InTa7O19 (space group P-6c2), N on O's site by ML-hybrid DFT (HSE06) (remark: further charges may be stable) => acceptor ionization energy (0/-) 1.59 eV
AcCaIO6 (space group P312) by ML-hybrid DFT (HSE06) => predicted band gap 4.46 eV
ZnWO₄(010) (wolframite structure)–In(101) interface by ML-r2SCAN+rVV10 (remark: this method failed a lab check) => W_sep 0.48 J m-2
Ni4 Pd9 (110) surface (space group P2₁/c) by ML-RPBE => OOH adsorption energy using the revised PBE functional of Hammer, Hansen and Nørskov 3.56 eV